ML-hybrid DFT (HSE06) predicts that the Al_{Zn} defect in ZnW2O7 (No. 4) (remark: further charges may be stable) has a (+/0) CTL above the VBM of 3.59 eV. ML-r²SCAN+rVV10 gives ordered In0.5Ga0.5Sb (No. 17) a static εr of 17.6. ML-DFT (r2SCAN) predicts that the (10-11) surface of InAsF6 (No. 148) (from the bulk band edges) has an ionisation energy of 7.07 eV. ML-DFT (r2SCAN) gives amorphous SiO2/HfO2 with an oxide layer of 75% Po and 25% C (remark: a learned potential made the glass; this method failed a lab check; the HfO2 is largely crystalline) a threshold-voltage change (ΔVTH) of -0.958 V. ML-DFT (r2SCAN) gives Dy2Zn3In3 (No. 166) an electron-phonon resistivity at 300 K of 19.3 uOhm cm. ML-DFT (r2SCAN) gives Al2SiO4(OH)2 (No. 33) a formation energy from the elements of -2.65 eV atom⁻¹. ML-DFT (r2SCAN) predicts that 6H-SiC(0001) with a W2B overlayer has an interfacial energy of 2.85 J m⁻². ML-r²SCAN+rVV10 gives amorphous Si47Al30Cu23 oxide (remark: a learned potential made the glass) a gravimetric density of 2.95 g/cc.